Estimates from a network trained on simulations

Within ML-r²SCAN+rVV10, the orthorhombic perovskite-structured NaTaO<sub>3</sub>(010)/RuAl(110) interface (remark: this method failed a lab check) is found to have an interface separation energy of 0.69 J m⁻². Within ML-r²SCAN+rVV10, Rh(111) on TeO2(101) (paratellurite structure) (remark: this method failed a lab check) is found to have an interface separation energy of 1.20 J m⁻². CuZn(110) on NbB(010) (CrB structure) was studied in ML-r²SCAN+rVV10 (remark: this method failed a lab check), where its interface separation energy equals 3.64 J m⁻². Within ML-r²SCAN+rVV10, the Ta-terminated CuAl2-structured Ta<sub>2</sub>B(001)/V(110) interface (remark: this method failed a lab check) is found to have an interface separation energy of 5.03 J m⁻². TiAl(101) on V2C(111) (ζ-Fe2N structure) was studied in ML-r²SCAN+rVV10 (remark: this method failed a lab check), where its interface separation energy equals 3.71 J m⁻². the fluorite-structured CaF<sub>2</sub>(111)/Ir(001) interface was studied in ML-r²SCAN+rVV10 (remark: this method failed a lab check), where its interface separation energy equals 0.55 J m⁻². the B-type pentoxide-structured Nb<sub>2</sub>O<sub>5</sub>(100)/CuPd(110) interface was studied in ML-r²SCAN+rVV10 (remark: this method failed a lab check), where its interface separation energy equals 1.05 J m⁻². the FeB-structured TiSi(210)/Co(0001) interface was studied in ML-r²SCAN+rVV10 (remark: this method failed a lab check), where its interface separation energy equals 3.69 J m⁻². Within ML-r²SCAN+rVV10, the N-terminated ε-Fe2N-structured Ta<sub>2</sub>N(−12−11)/Ru(0001) interface (remark: this method failed a lab check) is found to have an interface separation energy of 4.18 J m⁻². Within ML-r²SCAN+rVV10, the N-terminated TaN(10−12) (tungsten carbide type)/Rh(001) interface (remark: this method failed a lab check) is found to have an interface separation energy of 3.14 J m⁻². the MnP-structured NiGe(210)/Rh(111) interface was studied in ML-r²SCAN+rVV10 (remark: this method failed a lab check), where its interface separation energy equals 3.41 J m⁻². Within ML-r²SCAN+rVV10, the rutile-structured ZnF<sub>2</sub>(110)/V(110) interface (remark: this method failed a lab check) is found to have an interface separation energy of 1.63 J m⁻². Within ML-r²SCAN+rVV10, the YB-terminated aluminium diboride-structured YB<sub>2</sub>(11−21)/Ag(001) interface (remark: this method failed a lab check) is found to have an interface separation energy of 2.17 J m⁻². the delafossite-structured PdCoO<sub>2</sub>(01−12)/V(110) interface was studied in ML-r²SCAN+rVV10 (remark: this method failed a lab check), where its interface separation energy equals 4.42 J m⁻². the Zr-terminated orthorhombic perovskite-structured SrZrO<sub>3</sub>(101)/Tl(0001) interface was studied in ML-r²SCAN+rVV10 (remark: this method failed a lab check), where its interface separation energy equals 0.62 J m⁻². Within ML-r²SCAN+rVV10, Re(0001) on SiO2(0001) (quartz structure) (remark: this method failed a lab check) is found to have an interface separation energy of 0.33 J m⁻².